{"compound": "Li3NiO3", "space_group": "Pnnm, #58", "system": "neutral oxygen-site vacancy, O-rich limit", "method": "ML-r2SCAN", "energy of formation [eV]": 2.89}
{"compound": "AuCoNiPt4Zn4", "space_group": "Pm, #6", "system": "neutral nickel-site vacancy, Ni-rich limit", "method": "ML-r2SCAN", "energy of formation [eV]": 0.66}
{"compound": "In3O6Y", "space_group": "R-3, #148", "system": "neutral oxygen-site vacancy, O-rich limit", "method": "ML-r2SCAN+U", "energy of formation [eV]": 4.61}
{"compound": "La2SnO5", "space_group": "C2/c", "system": "neutral O vacancy, O-rich", "method": "ML-r2SCAN", "energy of formation [eV]": 3.87}
{"compound": "CaAs2O6", "space_group": "P21", "system": "neutral O vacancy, O-rich", "method": "ML-HSE06", "energy of formation [eV]": 1.98}
{"compound": "Ca3MgSi3", "space_group": "Pnma", "system": "neutral Si vacancy, Si-rich", "method": "ML-r2SCAN", "energy of formation [eV]": 1.75}
{"compound": "N2NbTi", "space_group": "P6_3/mmc, #194", "system": "neutral nitrogen-site vacancy, N-rich limit", "method": "ML-r2SCAN", "energy of formation [eV]": 2.31}
{"compound": "Ac5IrTe4", "space_group": "Immm, #71", "system": "neutral tellurium-site vacancy, Te-rich limit", "method": "ML-r2SCAN+rVV10", "energy of formation [eV]": 4.39}
{"compound": "L12 Ga3Lu", "system": "neutral lutetium-site vacancy, Lu-rich limit", "method": "ML-r2SCAN", "energy of formation [eV]": 2.32}
{"compound": "PdTeZr", "space_group": "P4/nmm, #129", "system": "neutral palladium-site vacancy, Pd-rich limit", "method": "ML-r2SCAN", "energy of formation [eV]": 0.79}
{"compound": "La6O12Os", "space_group": "R-3, #148", "system": "neutral oxygen-site vacancy, O-rich limit", "method": "ML-r2SCAN", "energy of formation [eV]": 3.18}
{"compound": "FeSiZr", "space_group": "Pnma, #62", "system": "neutral silicon-site vacancy, Si-rich limit", "method": "ML-r2SCAN", "energy of formation [eV]": 3.96}
{"compound": "CdIn2Se4", "space_group": "R-3m", "system": "neutral Se vacancy, Se-rich", "method": "ML-r2SCAN+rVV10", "energy of formation [eV]": 1.55}
{"compound": "CuNi2O4", "space_group": "I4_1/amd, #141", "system": "neutral oxygen-site vacancy, O-rich limit", "method": "ML-r2SCAN", "energy of formation [eV]": 1.99}
{"compound": "As2CaIr2", "space_group": "I4/mmm, #139", "system": "neutral iridium-site vacancy, Ir-rich limit", "method": "ML-r2SCAN", "energy of formation [eV]": -0.21}
{"compound": "Si3C13", "space_group": "P2", "system": "neutral C vacancy, C-rich", "method": "ML-r2SCAN", "energy of formation [eV]": 2.23}